Machine-learning estimates, not calculations

At the ML-predicted HSE06 level, the nearest-neighbour configuration of Mn at a site normally held by Hf and the Na_Hf substitutional defect in polar orthorhombic HfO2 shows an energy released by the reaction Mn_Hf(+1) + Na_Hf(0) → Mn_Hf–Na_Hf(+1) of 0.7 eV.
At the ML-r2SCAN level, Ru(i) [0] in 3C-SiC shows a migration enthalpy of 2.24 eV.